Estimates for ideal, clean interfaces

tetragonal Ta2Si(211) grown on cubic PaIr3(111) by estimated r²SCAN+rVV10 -> work of separation 4.42 J/m²
Pt(111)/N-terminated δ-MoN-structured MoN(11−20) interface by estimated r²SCAN+rVV10 (remark: this method has passed no lab check, and failed one on pairs that react) -> work of separation 1.94 J/m²
tetragonal YSi2(103) grown on cubic SrHg(110) by estimated r²SCAN+rVV10 -> work of separation 1.38 J/m²
tetragonal MnAl(001) grown on cubic BAs(110) by estimated r²SCAN+rVV10 (remark: this method failed a lab check: work of separation) -> work of separation 2.73 J/m²
cubic ScRh3(111) grown on cubic Ir(100) by estimated r²SCAN+rVV10 -> work of separation 5.16 J/m²
Cmcm HfSi2(001) on P63/mmc Pr(0001) by estimated r²SCAN+rVV10 -> work of separation 2.7 J/m²
Hf(0001)/rock salt-structured VN(001) interface by estimated r²SCAN+rVV10 (remark: this method has passed no lab check, and failed one on pairs that react) -> work of separation 3.77 J/m²
orthorhombic Ta5B6(010) grown on hexagonal Ti5Si3(10-11) by estimated r²SCAN+rVV10 -> work of separation 4.77 J/m²
cubic Nb(111) grown on cubic TiNiSn(110) by estimated r²SCAN+rVV10 (remark: this method failed a lab check: work of separation) -> work of separation 3.55 J/m²
Pnma Ni2Ge(001) on Cmce FeSi2(010) by estimated r²SCAN+rVV10 (remark: this method failed a lab check: work of separation) -> work of separation 3.43 J/m²
cubic SnF3(100) grown on cubic TiCoSb(100) by estimated r²SCAN+rVV10 -> work of separation 0.98 J/m²
cubic Cu3Au(100) grown on cubic YAg(100) by estimated r²SCAN+rVV10 -> work of separation 3.39 J/m²
cubic TbHg(110) grown on cubic FeSi(100) by estimated r²SCAN+rVV10 (remark: this method failed a lab check: work of separation) -> work of separation 2.98 J/m²
tetragonal CuInS2(101) grown on monoclinic AlWO4(20-1) by estimated r²SCAN+rVV10 -> work of separation 0.89 J/m²
Sr(001)/C49-structured HfSi2(111) interface by estimated r²SCAN+rVV10 (remark: this method has passed no lab check, and failed one on pairs that react) -> work of separation 1.8 J/m²
tetragonal Gd2BiO2(001) grown on cubic Pd(111) by estimated r²SCAN+rVV10 -> work of separation 3.8 J/m²
F-43m GaSb(110) on C2221 Y3TaO7(100) by estimated r²SCAN+rVV10 -> work of separation 0.71 J/m²
cubic Ta(110) grown on orthorhombic ZrSi2(021) by estimated r²SCAN+rVV10 -> work of separation 3.85 J/m²
cubic FeCo(110) grown on cubic SrTiO3(100) by estimated r²SCAN+rVV10 (remark: this method failed a lab check: work of separation) -> work of separation 1.78 J/m²
I41/amd Mo2N(101) on I-4 Ni3P(100) by estimated r²SCAN+rVV10 -> work of separation 5.16 J/m²
Fm-3m Co(100) on I-42d ZnSiAs2(100) by estimated r²SCAN+rVV10 (remark: this method failed a lab check: work of separation) -> work of separation 2.34 J/m²
R-3m CuInO2(01-12) on P-4m2 InGaP2(100) [zincblende (110)] by estimated r²SCAN+rVV10 -> work of separation 0.66 J/m²
orthorhombic NaMgF3(001) grown on orthorhombic Bi2Al4O9(010) by estimated r²SCAN+rVV10 -> work of separation 0.42 J/m²
hexagonal NbN(10-10) grown on cubic Fe3O4(100) by estimated r²SCAN+rVV10 -> work of separation 2.66 J/m²
cubic Ir(100) grown on monoclinic AlGa3N4(010) [wurtzite (11-20)] by estimated r²SCAN+rVV10 (remark: this method failed a lab check: work of separation) -> work of separation 2.82 J/m²
orthorhombic GdAlO3(100) grown on trigonal Te(10-10) by estimated r²SCAN+rVV10 -> work of separation 0.32 J/m²
cubic Al(100) grown on tetragonal Ti5Se4(110) by estimated r²SCAN+rVV10 -> work of separation 1.15 J/m²
RuAl(110) on PdCoO2(01−11) (delafossite structure) by estimated r²SCAN+rVV10 (remark: this method has passed no lab check, and failed one on pairs that react) -> work of separation 2.95 J/m²
hexagonal SrAgP(10-12) grown on orthorhombic CaB2O4(001) by estimated r²SCAN+rVV10 -> work of separation 0.8 J/m²
hexagonal TaSi2(0001) grown on orthorhombic CrB4(001) by estimated r²SCAN+rVV10 -> work of separation 4.11 J/m²
cubic Rh2P(100) grown on tetragonal RbN3(001) by estimated r²SCAN+rVV10 (remark: this method failed a lab check: work of separation) -> work of separation 1.22 J/m²
Fm-3m Co2FeAl(100) on R-3 La4Ti3O12(0001) by estimated r²SCAN+rVV10 (remark: this method failed a lab check: work of separation) -> work of separation 1.41 J/m²